## La3Pd2Zn (P4/mmm)
ML-r2SCAN results
elastic shear modulus: 18.9 GPa

## LuY6SbTe7 (F-43m)
ML-r2SCAN results
elastic shear modulus: 30.7 GPa

## BeAu2Se4 (Pnma, orthorhombic)
ML-r2SCAN results
elastic shear modulus: 18.6 GPa

## ZnHg4H19C22N11 (P21/c, monoclinic)
ML-r2SCAN+rVV10 results
elastic shear modulus: 5.0 GPa

## NbO(S2O7)(SO4) (P-1)
ML-r2SCAN+rVV10 results
elastic shear modulus: 14.1 GPa

## Hf3Tc4Zn (Im-3m, cubic)
ML-r2SCAN results
elastic shear modulus: 77 GPa

## La5AgBi3 (P63/mcm, hexagonal)
ML-r2SCAN+rVV10 results
elastic shear modulus: 26.2 GPa

## RbAg2I3 (Pnma, orthorhombic)
ML-r2SCAN+rVV10 results
elastic shear modulus: 5.5 GPa

## ZnAl2Si2O8 (I41/acd, tetragonal)
ML-r2SCAN results
elastic shear modulus: 102 GPa

## Cs2Pb3 (C2, monoclinic)
ML-r2SCAN results
elastic shear modulus: 5.6 GPa

## Rh2MnCo3 (P63/mmc, hexagonal)
ML-r2SCAN results
elastic shear modulus: 83 GPa

## ZrScBiSb (P-1, triclinic)
ML-r2SCAN+rVV10 results
elastic shear modulus: 45.0 GPa

## Zn2MnSe4 (Imma, orthorhombic)
ML-r2SCAN results
elastic shear modulus: 22.5 GPa

## Rb6Be5Te19Se (R3m, rhombohedral)
ML-r2SCAN+rVV10 results
elastic shear modulus: 9.9 GPa

## TmHS (P-6m2, hexagonal)
ML-r2SCAN results
elastic shear modulus: 83 GPa

## VInSi (Imma, orthorhombic)
ML-r2SCAN results
elastic shear modulus: 56 GPa

## La3Zn3Ga2NiAs (Amm2, orthorhombic)
ML-r2SCAN results
elastic shear modulus: 37.0 GPa

## CaIr2Be2 (I4/mmm, tetragonal)
ML-r2SCAN results
elastic shear modulus: 44.3 GPa

## Sc3VZnAs5O14 (I-43m, cubic)
ML-r2SCAN results
elastic shear modulus: 34.2 GPa

## Sc2NiIr2Si2 (Pbam, orthorhombic)
ML-r2SCAN results
elastic shear modulus: 99 GPa

## Cs2CaCdCl6 (Fm-3m, cubic)
ML-r2SCAN+rVV10 results
elastic shear modulus: 16.4 GPa

## Au2V2O7 (C2/c, monoclinic)
ML-r2SCAN+U results
elastic shear modulus: 13.8 GPa

## RbBiMnSe3 (Cmcm, orthorhombic)
ML-r2SCAN results
elastic shear modulus: 13.2 GPa

## Y5Mn5Al2Ge2 (P-3m1, trigonal)
ML-r2SCAN results
elastic shear modulus: 53 GPa